# A fitted model's guesses (not simulated directly)

- TaV4 in R-3m, rhombohedral: ML-r²SCAN lowest plasmon excitation energy 11.9 eV